Estimated by a model fitted to DFT

Within ML-r2SCAN+rVV10, I4/mcm W₂B (001)/P4₂/mnm TiO₂ (100) (remark: this method failed a lab check: work of separation) is found to have an interfacial work of separation of 2.35 J/m^2. Within ML-r2SCAN+rVV10, I4mm BaSrTi₂O₆ (100) [perovskite (110)]/Pnma GdGaO₃ (001) is found to have an interfacial work of separation of 3.1 J/m^2. Within ML-r2SCAN+rVV10, P6₃/mmc Ti₂GaC (0001)/Im3̄m Ra (110) is found to have an interfacial work of separation of 1.66 J/m^2. Within ML-r2SCAN+rVV10, Fd3̄m NdPt₂ (110)/Fm3̄m KH (110) (remark: this method failed a lab check: work of separation) is found to have an interfacial work of separation of 1.32 J/m^2. Within ML-r2SCAN+rVV10, Fd-3m ScNi2(111) on R-3m KNdS2(0001) (remark: this method failed a lab check: work of separation) is found to have an interfacial work of separation of 0.52 J/m^2. Pnma ZrGe (110)/Pm3̄m LaMg (100) was studied in ML-r2SCAN+rVV10, where its interfacial work of separation equals 2.2 J/m^2. Within ML-r2SCAN+rVV10, R-3m MgAl2Se4(0001) on Pmn21 Cu2MgSiSe4(010) is found to have an interfacial work of separation of 0.25 J/m^2. Fm-3m Al(100) on P42/mnm RuO2(110) was studied in ML-r2SCAN+rVV10, where its interfacial work of separation equals 3.5 J/m^2. Within ML-r2SCAN+rVV10, Cmcm CaAg(001) on P63/mmc LiO(0001) (remark: this method failed a lab check: work of separation) is found to have an interfacial work of separation of 3.7 J/m^2. Within ML-r2SCAN+rVV10, Pm-3m LaPb3(100) on P-3m1 Sc2C(10-10) is found to have an interfacial work of separation of 1.74 J/m^2. I4/mmm Pa (110)/Cmcm SrSn (111) was studied in ML-r2SCAN+rVV10, where its interfacial work of separation equals 1.79 J/m^2. Within ML-r2SCAN+rVV10, TiAl(101) on Sr2TiO4(001) (K2NiF4 structure) (remark: this method failed a lab check: a work of adhesion's change between two substrates) is found to have an interfacial work of separation of 1.26 J/m^2.